Surrogate-model predictions

| Formula | Space group | Case | Functional | Result |
|---|---|---|---|---|
| ZrO2 | P42/nmc | Be on interstitial sites in the +2 charge state, tetragonal | estimated r2SCAN | migration barrier 1.12 eV |
| rutile GeO2 | - | interstitial Pt atoms in charge state 0 | surrogate HSE06 | migration barrier 0.79 eV |
| SiC | F-43m | Li_C + V_C complex in the +1 charge state, 3C | ML-predicted HSE06 | migration enthalpy 3.85 eV |
| ZnS | F-43m | As on interstitial sites, q = +1, zinc-blende | estimated HSE06 | energy barrier for diffusion (excluding formation) 0.74 eV |
| bulk 2H-WSe2 | - | Be interstitial with charge +2 | surrogate HSE06 | migration barrier 0.8 eV |
| HfO2 | Pca21 | selenium migration by the interstitial mechanism, polar orthorhombic, charge +2 | ML-estimated r2SCAN | rate-limiting migration barrier 1.48 eV |
| C | Fd-3m | interstitially diffusing Hf in the +2 charge state, diamond-cubic | ML-predicted r2SCAN | diffusion barrier 2.98 eV |
| zinc-blende ZnTe | - | Mn in interstitial configuration in the +2 charge state | surrogate r2SCAN | long-range migration barrier 0.63 eV |
| SnO | - | S_int^0, tetragonal | ML-estimated HSE06 | migration barrier 0.86 eV |